Surrogate-model predictions

## cubic PdCu₃(100) grown on kesterite Cu₂ZnGeTe₄(001)
surrogate r2SCAN+rVV10 results
remark: this method failed a lab check: work of separation
work of separation W_sep: 1.92 J/m²

## PbFCl-type NdOCl(001) grown on cubic GaP(100)
surrogate r2SCAN+rVV10 results
work of separation W_sep: 0.48 J/m²

## Fm-3m Ag(100) on R-3m RbTbSe2(11-20)
surrogate r2SCAN+rVV10 results
remark: this method failed a lab check: work of separation
work of separation W_sep: 0.85 J/m²